Machine-learning estimates, not calculations

The F_i defect immediately neighbouring an interstitial Li atom in monoclinic HfO2 was studied in ML-HSE06, where its binding energy at E_F = mid-gap equals 0.67 eV.